Estimates from a network trained on simulations for known or invented materials (not first-principles results)

Task: estimate the ML-r²SCAN result for Fe₆P₂H (Fm3̄m, cubic).
Answer: lightness (L*) 79.4

Q: What does ML-r2SCAN+rVV10 give for CuNiCoSnS4 (P-421m)?
A: The lightness (L*) is 64.2.